Throughout this document, values are a machine-learned model's estimates of what the named functional would produce, not calculations or measurements. Some random noise has been added.

Method: ML-predicted r2SCAN; property: best-site segregation energy (interface minus semiconductor interior); structure: an interface between amorphous Hf0.6Mg0.4O1.6 and Si(001) containing the As_Si substitutional defect (remark: an idealized interface; a learned potential made the glass); value: about -0.20 eV.
For N at a site normally held by Si at the interface of Si(001) with an overlayer of Nb3Ge (A15) (remark: an idealized interface), the ML-predicted r2SCAN segregation energy (best interface site versus semiconductor bulk, negative values favour pile-up) is about -2.7 eV.
ML-predicted r2SCAN puts the segregation energy (minimum dopant energy over interface sites minus its energy within the semiconductor) for a single C atom replacing Si at the interface between amorphous TiO2 and Si(001) (remark: an idealized interface; a learned potential made the glass) at about -1.2 eV.
With the ML-predicted r2SCAN functional, the segregation energy (energy change on moving the dopant from inside the semiconductor to its most stable interface site) for the Co_i defect at the buried interface of V4As3 (relaxed from COD 1527137)-covered Si(111) (remark: an idealized interface) works out to about -2.5 eV.
Here the dopant segregation energy (positive if the dopant prefers the semiconductor interior to every interface site) for the V3B2/Si(001) interface with Ta at an interstitial site (remark: an idealized interface) is given by ML-predicted r2SCAN as -2.36 eV.
For the dopant segregation energy (positive if the dopant prefers the semiconductor interior to every interface site) for a single O interstitial at the junction of Pt2Si (ThH2 type) and Si(111) (remark: an idealized interface), the ML-predicted r2SCAN value is 0.07 eV.
The ML-predicted r2SCAN result for the segregation energy (minimum dopant energy over interface sites minus its energy within the semiconductor) of one N atom in place of a host Si atom where YC2 meets Si(110) (remark: an idealized interface) is -2.8 eV.
If you need the interfacial segregation energy (energy at the preferred interface site, taking the semiconductor interior as zero) for an interface between Ni2Ge and Ge(001) containing P at a site normally held by Ge (remark: an idealized interface), ML-predicted r2SCAN gives -1.17 eV.
